Surrogate-model predictions for known or invented materials

When a neutral Si vacancy in AsSi<sub>4</sub> (space group I4<sub>1</sub>/a) is calculated with ML-r2SCAN, the M<sub>tot</sub>(with vacancy) − M<sub>tot</sub>(pristine) is 0.003 μ_B.
We ran ML-r2SCAN on a neutral O vacancy in Sr<sub>2</sub>LuReO<sub>6</sub> (space group I4/m) and found that its M<sub>tot</sub>(with vacancy) − M<sub>tot</sub>(pristine) is 0.332 μ_B.
When a neutral Se vacancy in Mn3VSe6 (space group Pnn2) is calculated with ML-r2SCAN+rVV10, the M<sub>tot</sub>(with vacancy) − M<sub>tot</sub>(pristine) is 2.000 μ_B.
We ran ML-r2SCAN on a neutral Se vacancy in Tm<sub>2</sub>InSe (space group Cmcm) (remark: 4f moments left out) and found that its M<sub>tot</sub>(with vacancy) − M<sub>tot</sub>(pristine) is 0.000 μ_B.
When a neutral N vacancy in SrHfN<sub>2</sub> (space group P4/nmm) is calculated with ML-r2SCAN, the M<sub>tot</sub>(with vacancy) − M<sub>tot</sub>(pristine) is 0.005 μ_B.
When a neutral O vacancy in Li3YHfO5 (space group Cm) is calculated with ML-r2SCAN, the M<sub>tot</sub>(with vacancy) − M<sub>tot</sub>(pristine) is -0.001 μ_B.
We ran ML-r2SCAN on a neutral N vacancy in Hf<sub>3</sub>N<sub>2</sub> (space group Fddd) and found that its M<sub>tot</sub>(with vacancy) − M<sub>tot</sub>(pristine) is 0.001 μ_B.
We ran ML-r2SCAN on a neutral O vacancy in ZnPdO<sub>2</sub> (space group C2/m) and found that its M<sub>tot</sub>(with vacancy) − M<sub>tot</sub>(pristine) is 0.004 μ_B.
When a neutral O vacancy in natrotantite (Na<sub>2</sub>Ta<sub>4</sub>O<sub>11</sub>) is calculated with ML-HSE06, the M<sub>tot</sub>(with vacancy) − M<sub>tot</sub>(pristine) is 0.003 μ_B.
When a neutral Te vacancy in MgZn<sub>2</sub>Te<sub>3</sub> (space group I-4m2) is calculated with ML-r2SCAN+rVV10, the M<sub>tot</sub>(with vacancy) − M<sub>tot</sub>(pristine) is 0.000 μ_B.
We ran ML-r2SCAN on a neutral O vacancy in Li<sub>2</sub>ZnTiO<sub>4</sub> (space group I-42m) and found that its M<sub>tot</sub>(with vacancy) − M<sub>tot</sub>(pristine) is 0.003 μ_B.
When a neutral Sb vacancy in Hf<sub>26</sub>Sn<sub>2</sub>Mo<sub>4</sub>Th<sub>19</sub>Sb<sub>13</sub> (space group Pmmm) is calculated with ML-r2SCAN, the M<sub>tot</sub>(with vacancy) − M<sub>tot</sub>(pristine) is 0.005 μ_B.
We ran ML-r2SCAN+rVV10 on a neutral S vacancy in La<sub>3</sub>YS<sub>6</sub> (space group P2<sub>1</sub>/m) and found that its M<sub>tot</sub>(with vacancy) − M<sub>tot</sub>(pristine) is 0.005 μ_B.
When a neutral N vacancy in C<sub>6</sub>ON<sub>2</sub> (space group P-31m) is calculated with ML-r2SCAN, the M<sub>tot</sub>(with vacancy) − M<sub>tot</sub>(pristine) is 0.863 μ_B.
We ran ML-r2SCAN on a neutral N vacancy in Ca<sub>3</sub>ReN<sub>3</sub> (space group P6<sub>3</sub>/m) and found that its M<sub>tot</sub>(with vacancy) − M<sub>tot</sub>(pristine) is 1.001 μ_B.
We ran ML-r2SCAN on a neutral Te-site vacancy (V_Te) in Al5BiSi2Te4 (space group #12) and found that its M<sub>tot</sub>(with vacancy) − M<sub>tot</sub>(pristine) is 0.000 μ_B.
When a neutral Mg vacancy in KMgBi (space group P4/nmm) is calculated with ML-r2SCAN, the M<sub>tot</sub>(with vacancy) − M<sub>tot</sub>(pristine) is 0.003 μ_B.
When a neutral O vacancy in Rb2CaNiSi2O7 (space group P312) is calculated with ML-r2SCAN+U, the M<sub>tot</sub>(with vacancy) − M<sub>tot</sub>(pristine) is 0.003 μ_B.
When a neutral Se vacancy in Sc<sub>2</sub>SiSe (space group I4<sub>1</sub>/amd) is calculated with ML-HSE06, the M<sub>tot</sub>(with vacancy) − M<sub>tot</sub>(pristine) is 0.007 μ_B.
We ran ML-r2SCAN+U on a neutral Co vacancy in Co<sub>38</sub>TeO<sub>40</sub> (space group Cm) and found that its M<sub>tot</sub>(with vacancy) − M<sub>tot</sub>(pristine) is 1.580 μ_B.
We ran ML-r2SCAN on a neutral O vacancy in ScOs2O6 (space group P-31m) and found that its M<sub>tot</sub>(with vacancy) − M<sub>tot</sub>(pristine) is 0.036 μ_B.
We ran ML-r2SCAN+rVV10 on a neutral Sb vacancy in AgSbTe (space group Pnma) and found that its M<sub>tot</sub>(with vacancy) − M<sub>tot</sub>(pristine) is -0.001 μ_B.
We ran ML-r2SCAN+U on a neutral O vacancy in Ca<sub>2</sub>NiWO<sub>6</sub> (space group I4/m) and found that its M<sub>tot</sub>(with vacancy) − M<sub>tot</sub>(pristine) is 0.003 μ_B.
When a neutral Ni vacancy in NiPdSi<sub>2</sub> (space group P2<sub>1</sub>/m) is calculated with ML-r2SCAN, the M<sub>tot</sub>(with vacancy) − M<sub>tot</sub>(pristine) is 0.002 μ_B.